Calculated results with some random noise added

With approximate HSE06, we obtain for carbon replacing a silicon atom next to an indium atom occupying a silicon site in Si-I a binding energy (positive if they attract) (Fermi level at the valence band's top) of 0.35 eV.